Machine-learning estimates:

crystal	space group	theory	unscreened plasma energy of free electrons [eV]
Zr4In15Ag14Sn8	Cmcm	ML-DFT-r2SCAN	3.20